{"compound": "monolayer InSe on Zn(0001)", "method": "ML-r2SCAN+rVV10", "unrelaxed interfacial cleavage energy [J m-2]": 0.35}
{"compound": "monolayer WSe2 contacted by MoSi2(110)", "method": "ML-r2SCAN+rVV10", "unrelaxed interfacial cleavage energy [J m-2]": 0.63}
{"compound": "monolayer MoSSe (S side down) on Mo(100)", "method": "ML-r2SCAN+rVV10", "unrelaxed interfacial cleavage energy [J m-2]": 2.81}
{"compound": "monolayer GaS contacted by Zn(10-10)", "method": "ML-r2SCAN+rVV10", "unrelaxed interfacial cleavage energy [J m-2]": 0.31}
{"compound": "monolayer HfS2 contacted by Nb(110)", "method": "ML-r2SCAN+rVV10", "unrelaxed interfacial cleavage energy [J m-2]": 2.47}
{"compound": "monolayer ZrS3 contacted by Cu(110)", "method": "ML-r2SCAN+rVV10", "unrelaxed interfacial cleavage energy [J m-2]": 1.98}
{"compound": "monolayer MoS2 contacted by Cu(111)", "method": "ML-r2SCAN+rVV10", "unrelaxed interfacial cleavage energy [J m-2]": 1.00}
{"compound": "monolayer PtSe2 contacted by NiAl(110)", "method": "ML-r2SCAN+rVV10", "unrelaxed interfacial cleavage energy [J m-2]": 1.09}
{"compound": "monolayer SnSe2 contacted by Ca2N", "method": "ML-r2SCAN+rVV10", "unrelaxed interfacial cleavage energy [J m-2]": 2.68}
{"compound": "monolayer MoSSe (S side down) contacted by NbS2", "method": "ML-r2SCAN+rVV10", "unrelaxed interfacial cleavage energy [J m-2]": 0.34}
{"compound": "monolayer PtS2 contacted by CoSi2(111)", "method": "ML-r2SCAN+rVV10", "unrelaxed interfacial cleavage energy [J m-2]": 0.58}
{"compound": "monolayer GeS contacted by RhTe2", "method": "ML-r2SCAN+rVV10", "unrelaxed interfacial cleavage energy [J m-2]": 0.35}
{"compound": "monolayer h-BN contacted by As(01-12)", "method": "ML-r2SCAN+rVV10", "unrelaxed interfacial cleavage energy [J m-2]": 0.29}
{"compound": "monolayer ZrNCl contacted by VTe2", "method": "ML-r2SCAN+rVV10", "unrelaxed interfacial cleavage energy [J m-2]": 0.24}
{"compound": "monolayer WS2 contacted by In(001)", "method": "ML-r2SCAN+rVV10", "unrelaxed interfacial cleavage energy [J m-2]": 0.38}
{"compound": "monolayer GeS contacted by ZrN(100)", "method": "ML-r2SCAN+rVV10", "unrelaxed interfacial cleavage energy [J m-2]": 1.36}
{"compound": "monolayer BiOBr contacted by VSe2", "method": "ML-r2SCAN+rVV10", "unrelaxed interfacial cleavage energy [J m-2]": 0.24}
{"compound": "monolayer GeSe contacted by PdBi2", "method": "ML-r2SCAN+rVV10", "unrelaxed interfacial cleavage energy [J m-2]": 0.45}
{"compound": "monolayer PtS2 contacted by As(01-12)", "method": "ML-r2SCAN+rVV10", "unrelaxed interfacial cleavage energy [J m-2]": 0.37}
{"compound": "monolayer PbI2 contacted by CoSi2(111)", "method": "ML-r2SCAN+rVV10", "unrelaxed interfacial cleavage energy [J m-2]": 0.25}
{"compound": "monolayer α-In2Se3 (octahedral In down) contacted by Pt3Sn(111)", "method": "ML-r2SCAN+rVV10", "unrelaxed interfacial cleavage energy [J m-2]": 1.09}
{"compound": "monolayer GaTe contacted by ZrSiS", "method": "ML-r2SCAN+rVV10", "unrelaxed interfacial cleavage energy [J m-2]": 0.29}
{"compound": "monolayer phosphorene on VSe2", "method": "ML-r2SCAN+rVV10", "unrelaxed interfacial cleavage energy [J m-2]": 0.32}
{"compound": "monolayer WS2 on NiSi2(111)", "method": "ML-r2SCAN+rVV10", "unrelaxed interfacial cleavage energy [J m-2]": 0.35}
{"compound": "monolayer MoSi2N4 contacted by graphite", "method": "ML-r2SCAN+rVV10", "unrelaxed interfacial cleavage energy [J m-2]": 0.35}
{"compound": "monolayer WSSe (S side down) on Hf(0001)", "method": "ML-r2SCAN+rVV10", "unrelaxed interfacial cleavage energy [J m-2]": 2.71}
{"compound": "monolayer ZrNCl contacted by CoSi2(110)", "method": "ML-r2SCAN+rVV10", "unrelaxed interfacial cleavage energy [J m-2]": 0.26}
{"compound": "monolayer SnS2 contacted by Cr(100)", "method": "ML-r2SCAN+rVV10", "unrelaxed interfacial cleavage energy [J m-2]": 8.19}
{"compound": "monolayer MoSe2 contacted by Bi(0001)", "method": "ML-r2SCAN+rVV10", "unrelaxed interfacial cleavage energy [J m-2]": 0.29}
{"compound": "monolayer arsenene contacted by VTe2", "method": "ML-r2SCAN+rVV10", "unrelaxed interfacial cleavage energy [J m-2]": 0.26}
{"compound": "monolayer Bi2Te3 on CuZn(110)", "method": "ML-r2SCAN+rVV10", "unrelaxed interfacial cleavage energy [J m-2]": 0.79}